Approximate values from a learned model for materials that may not exist (not first-principles results):

According to ML-r2SCAN, Ta₁₃FeB₁₃ (space group P1) has a formation energy of -0.78 eV/atom.

According to ML-r2SCAN, Na₈Sb₂Se (space group Immm) has a formation energy of -0.71 eV/atom.